{"compound": "LiAl4O5(OH)3", "space_group": "Cm", "method": "ML-r2SCAN", "static k value": 9.5}
{"compound": "Na2HfTeO6", "space_group": "P-31c", "method": "ML-r2SCAN", "static k value": 9.2}